AgIn2AsS2 (space group #9), (010) slab by an ML model of the study of adsorption in HSE06 (starting from r2SCAN+rVV10's structures) => oxygen adsorption energy calculated with the HSE06 hybrid functional 1.9 eV